Predictions of a model fitted to DFT for known or invented materials (not calculations).

BAsO$_{3}$Se (P2$_{1}$, No. 4) by ML-HSE06 -> predicted band gap 3.1 eV